Estimated by a model fitted to DFT

Calculations on rhombohedral KTbS2(0001) grown on cubic BeTe(111)A with surrogate r²SCAN+rVV10 yield an interface separation energy of 0.3 J/m^2.

Calculations on cubic Mg3NF3(100) grown on cubic GeTe(100) with surrogate r²SCAN+rVV10 yield an interface separation energy of 0.8 J/m^2.

With surrogate r²SCAN+rVV10, we obtain for Pm-3m FeRh(100) on Pnma Ba3GeO(010) (remark: this method failed a lab check: work of separation) an interface separation energy of 1.3 J/m^2.

Calculations on Pnma YAlO3(100) on R-3m RbDyO2(10-14) with surrogate r²SCAN+rVV10 yield an interface separation energy of 1.2 J/m^2.

With surrogate r²SCAN+rVV10, we obtain for cubic TbAs(100) grown on orthorhombic NiSb2(101) an interface separation energy of 0.9 J/m^2.

With surrogate r²SCAN+rVV10, we obtain for cubic NdPt2(100) grown on tetragonal ZnAl2Se4(001) (remark: this method failed a lab check: work of separation) an interface separation energy of 2 J/m^2.

With surrogate r²SCAN+rVV10, we obtain for cubic Mo3Ge(110) grown on cubic CaO(100) (remark: this method failed a lab check: work of separation) an interface separation energy of 1.8 J/m^2.

With surrogate r²SCAN+rVV10, we obtain for R-3m PdCoO2(01-12) on I-42m Cu2CdSnTe4(103) (remark: this method failed a lab check: work of separation) an interface separation energy of 0.9 J/m^2.